Machine-learning estimates, not calculations

Within ML-estimated r2SCAN+rVV10, AgMg (110) on top of zircon-type YVO$_{4}$ (100) (remark: this method failed a lab check: a work of adhesion's change between two substrates) is found to have a W$_{sep}$ of 0.74 J m-2.

cubic Mo$_{3}$Ga (111)/monoclinic NbAs$_{2}$ (10$\bar{1}$) was studied in ML-estimated r2SCAN+rVV10, where its W$_{sep}$ equals 3.04 J m-2.

Ag(111) on Sc-ended ScB2(0001) (aluminium diboride structure) was studied in ML-estimated r2SCAN+rVV10 (remark: this method has passed no lab check, and failed one on pairs that react), where its W$_{sep}$ equals 2.75 J m-2.

Im-3m Cs(111) on F-43m SiC(110) was studied in ML-estimated r2SCAN+rVV10 (remark: this method failed a lab check: work of separation), where its W$_{sep}$ equals 0.86 J m-2.

Within ML-estimated r2SCAN+rVV10, W(110) on LaPO4(001) (monazite structure) (remark: this method failed a lab check: a work of adhesion's change between two substrates) is found to have a W$_{sep}$ of 1.12 J m-2.

Within ML-estimated r2SCAN+rVV10, cubic Nb (111)/cubic NbRh$_{3}$ (111) is found to have a W$_{sep}$ of 4.34 J m-2.

cubic Rh$_{2}$P (111)/cubic GaAs (111)B was studied in ML-estimated r2SCAN+rVV10 (remark: this method failed a lab check: work of separation), where its W$_{sep}$ equals 2.18 J m-2.

Within ML-estimated r2SCAN+rVV10, cubic Nb (100)/cubic BP (100) (remark: this method failed a lab check: work of separation) is found to have a W$_{sep}$ of 5.28 J m-2.

Im-3m W(111) on Pmmn Cu3Ge(100) was studied in ML-estimated r2SCAN+rVV10, where its W$_{sep}$ equals 3.59 J m-2.

cubic TbAs (100)/cubic V$_{3}$Sb (110) was studied in ML-estimated r2SCAN+rVV10, where its W$_{sep}$ equals 3.03 J m-2.

cubic TiC (100)/cubic ZrMo$_{2}$ (110) was studied in ML-estimated r2SCAN+rVV10, where its W$_{sep}$ equals 3.6 J m-2.

cubic ZrIr$_{3}$ (111)/cubic VN (100) was studied in ML-estimated r2SCAN+rVV10, where its W$_{sep}$ equals 2.88 J m-2.

Ce(111) on TiSi(110) (FeB structure) was studied in ML-estimated r2SCAN+rVV10 (remark: this method has passed no lab check, and failed one on pairs that react), where its W$_{sep}$ equals 2.54 J m-2.

Within ML-estimated r2SCAN+rVV10, cubic VRh$_{3}$ (110)/TiSi$_{2}$ (021) [Cmcm] is found to have a W$_{sep}$ of 4.95 J m-2.

orthorhombic WP$_{2}$ (010)/tetragonal CsAgO (100) was studied in ML-estimated r2SCAN+rVV10 (remark: this method failed a lab check: work of separation), where its W$_{sep}$ equals 1.03 J m-2.

Within ML-estimated r2SCAN+rVV10, a cubic rubidium hexachloroplatinate (111)/orthorhombic calcium hydride (001) stack is found to have a W$_{sep}$ of 0.57 J m-2.